At the ML-r2SCAN meta-GGA level, a (001) slab of Sc3Ag2Mg9 (Immm) shows an E_vac − E_F of 3.46 eV. At the ML-r2SCAN meta-GGA level, SiGe(100) with a CuS2 overlayer shows an interfacial energy γ of -0.22 J/m². At the ML model of the study of a defect (r²SCAN+rVV10, against HSE06's band edges) level, substitutional Al on the Ge site (Al_Ge) in CaGeAs2 (I-42d) (remark: further charges may be stable) shows a defect formation energy at mid-gap under the most favorable growth conditions of 0.08 eV. At the ML-r²SCAN and PBEsol+U level, BaSnSb2S6 (Pmn21) shows a static dielectric constant ε_0 of 28.3. At the ML-r2SCAN meta-GGA level, a (10-14) slab of HfZrOsPdSb2 (R3m) shows a γ_surf of 1.79 J/m². According to ML-r2SCAN meta-GGA, C11H16BrN (P21) has an electronic dielectric permittivity ε_el (r2SCAN meta-GGA) of 2.72. At the ML model of a dielectric-dependent hybrid with spin–orbit coupling level, the junction between β-Al1.25In0.25Ga0.5O3 and β-(Al0.25Ga0.75)2O3, pseudomorphic on β-Al1.5In0.5O3(−201) (remark: this method failed a lab check) shows a valence-band edge of β-Al1.25In0.25Ga0.5O3 above that of β-Al0.5Ga1.5O3 of -0.11 eV. At the ML model of a dielectric-dependent hybrid with spin–orbit coupling level, the junction between β-(Al0.75In0.25)2O3 and β-Al0.75In0.25GaO3, pseudomorphic on β-Al0.5In0.25Ga1.25O3(010) (remark: this method failed a lab check) shows a valence-band edge of β-Al1.5In0.5O3 above that of β-Al0.75In0.25GaO3 of -0.26 eV. At the ML-r2SCAN meta-GGA level, TiMg5Rh2 (Immm) shows a G-modulus of 32.3 GPa. At the ML-r2SCAN meta-GGA level, a neutral Si vacancy (V_Si) in In3Si9Te4Pd6 (Pm-3m) (Si-rich) shows a defect formation enthalpy ΔH_f of 0.32 eV. According to ML-r2SCAN meta-GGA, Na2ZnGeO4 (I-4) has an E_f of -1.88 eV/atom. According to ML-r2SCAN meta-GGA, MgHg2Zn2Se5 (C2) has a G-modulus of 19.7 GPa.